Rough figures, taken from calculations and perturbed at random

β-gallium oxide, lithium on the gallium site adjacent to zirconium on the gallium site | approximate HSE | binding energy ((Li_Ga–Zr_Ga) (q = +2) formed from Li_Ga (q = +1) + Zr_Ga (q = +1), isolated defects minus complex): -0.12 eV
α-alumina, silicon on the aluminum site adjacent to a vacancy on the oxygen sublattice | approximate HSE (remark: Si_Al–v_O can rearrange into a lower defect) | binding energy ((Si_Al–V_O) (q = +3) formed from Si_Al (q = +1) + V_O (q = +2), isolated defects minus complex): -0.82 eV